Estimates for ideal, clean interfaces

| crystal | functional | remark | ideal work of separation [J/m^2] |
|---|---|---|---|
| rhombohedral magnesium cyanamide (01-12) on top of orthorhombic strontium yttrium oxide (001) | estimated r2SCAN+rVV10 | - | 1.12 |
| orthorhombic dimolybdenum carbide (101) on top of cubic SrMg(110) | estimated r2SCAN+rVV10 | - | 2.43 |
| orthorhombic TaNi3(001) on top of rhombohedral potassium bromate (11-20) | estimated r2SCAN+rVV10 | this method failed a lab check: work of separation | 2.16 |
| rhombohedral Zr3O(10-11) on top of cubic BaMoO3(100) | estimated r2SCAN+rVV10 | - | 3.06 |
| R-3m Pt3Te4(0001) on Fm-3m Au(100) | estimated r2SCAN+rVV10 | - | 1.27 |
| Pm-3m LaZn(110) on Fm-3m CdF2(110) | estimated r2SCAN+rVV10 | this method failed a lab check: work of separation | 2.34 |
| vanadium(110) on a strontium fluoride (110) substrate | estimated r2SCAN+rVV10 | this method failed a lab check: a work of adhesion's change between two substrates | 0.84 |
| cubic PaAs(100) on top of rhombohedral TlErS2(0001) | estimated r2SCAN+rVV10 | this method failed a lab check: work of separation | 0.47 |
| tetragonal NbRu(101) on top of hexagonal BaAgP(10-10) | estimated r2SCAN+rVV10 | this method failed a lab check: work of separation | 1.84 |
| Cmcm V2B3(010) on P63/mmc InGaO3(11-20) | estimated r2SCAN+rVV10 | this method failed a lab check: work of separation | 3.04 |
| cubic YPt2(110) on top of rhombohedral RbSmO2(10-14) | estimated r2SCAN+rVV10 | this method failed a lab check: work of separation | 1.33 |
| cubic NdPt2(100) on top of hexagonal zinc oxide (10-10) | estimated r2SCAN+rVV10 | this method failed a lab check: work of separation | 2.43 |
| tetragonal copper dialuminide (211) on top of orthorhombic LaRh(001) | estimated r2SCAN+rVV10 | - | 2.7 |
| orthorhombic hafnium disilicide (010) on top of orthorhombic IrGe(011) | estimated r2SCAN+rVV10 | - | 3.41 |
| hexagonal SrAg5(10-10) on top of hexagonal AuSn(10-10) | estimated r2SCAN+rVV10 | - | 1.92 |
| rhombohedral PdCoO2(01-12) on top of cubic thorium mononitride (100) | estimated r2SCAN+rVV10 | - | 3.12 |
| tetragonal Ba3TiS5(001) on top of cubic indium phosphide (100) | estimated r2SCAN+rVV10 | - | 1.28 |
| cubic ZrMo2(100) on top of hexagonal cadmium(10-10) | estimated r2SCAN+rVV10 | - | 3.02 |
| cadmium(0001) on a lanthanum gallate (100) substrate | estimated r2SCAN+rVV10 | this method failed a lab check: a work of adhesion's change between two substrates | 0.66 |
| orthorhombic copper germanium telluride (101) on top of hexagonal molybdenum phosphide (10-11) | estimated r2SCAN+rVV10 | - | 1.97 |
| hexagonal zinc oxide (10-10) on top of hafnium oxide (100) [Pca21] | estimated r2SCAN+rVV10 | - | 1.76 |
| cubic SrPd2(111) on top of cubic HfMo2(111) | estimated r2SCAN+rVV10 | - | 3.94 |
| tetragonal Ti5Se4(100) on top of orthorhombic strontium yttrium oxide (001) | estimated r2SCAN+rVV10 | this method failed a lab check: work of separation | 1.29 |
| hexagonal barium aluminate (0001) on top of cubic SiC2N4(111) | estimated r2SCAN+rVV10 | - | 1.48 |
| cubic HoTl(110) on top of tetragonal Cr5B3(001) | estimated r2SCAN+rVV10 | - | 3.59 |
| P42/n Zr3Si(100) on Fd-3m LaRh2(100) | estimated r2SCAN+rVV10 | - | 3.91 |
| cubic TiPtGe(110) on top of cubic gallium arsenide (110) | estimated r2SCAN+rVV10 | - | 2.45 |
| cubic K2Pt(110) on top of monoclinic lanthanum tantalate (100) | estimated r2SCAN+rVV10 | - | 1.09 |
| hexagonal nickel nitride (0001) on top of tetragonal tin dioxide (100) | estimated r2SCAN+rVV10 | this method failed a lab check: work of separation | 2.07 |
| tetragonal bismuth oxyselenide (112) on top of rhombohedral zinc hexafluorostannate (01-12) | estimated r2SCAN+rVV10 | - | 0.44 |
| tetragonal V3B2(201) on top of trigonal nickel ditelluride (0001) | estimated r2SCAN+rVV10 | - | 2.11 |
| hexagonal titanium aluminum carbide 312 (0001) on top of trigonal barium antimonate (10-11) | estimated r2SCAN+rVV10 | this method failed a lab check: work of separation | 5.44 |